Estimates, from a fitted model

Columns: ML-estimated E_g [electron volts]; ML-estimated bulk modulus B [GPa]; ML-estimated Debye temperature [kelvins]
TlPd2Cl3, 1.84 25 140
hafnium zirconium selenide Hf0.4Zr0.6Se2 (P-3m1), 1.04 35 207
NbCsS2O7, 3.80 22 259
LaSeBO2, 3.34 46 235
PbSe0.91S0.09, 0.23 52 167
Ba2.55Sr0.45Dy2P4S16, 3.32 35 246
SrLu2O4 (strontium lutetium oxide), 5.36 130 388
As2I4O13, 3.38 34 247
Tb4AlSe9Sb, 1.53 59 229
potassium cesium lanthanum bromide K1.88Cs0.12LaBr5, 5.16 18 158
K3Ag9P4S16, 2.70 38 207
I-4 Ag2MgGeS4, 2.68 58 244
copper iron manganese oxide CuFe0.95Mn0.05O2, 1.29 150 421
YbO2 (ytterbium dioxide), 3.45 180 399
copper gallium indium telluride CuGa0.9In0.1Te2 (I-42d), 1.26 49 224
PbCd6Se4I6, 2.25 24 136
Ba0.5Ca0.5SO4, 8.27 54 368
AlBaSiI, 1.49 34 220
calcium europium tin oxide Ca6Eu2Sn3O15, 3.49 130 466
Li4Si2PtPb2S9, 1.92 44 246
Bi0.98Dy0.02AsO4, 3.53 120 327
cesium praseodymium bromide Cs3PrBr6, 5.15 13 115
Mn2CoSbS5, 1.27 48 278
B4.28N0.066C0.594Si0.06, 1.77 200 1192
Li1.74In2Ag0.26GeS6, 3.06 36 263
NaInS0.31Se1.69, 2.57 40 226
CeSiMgH, 0.52 61 371
rubidium lutetium molybdenum oxide RbLuMo2O8, 3.87 39 251
Yb4TiSe4O4, 0.88 90 255
PrSeF, 2.27 90 312
In6S6.75O0.25, 1.05 47 228
Ga4YSbS9, 2.46 40 268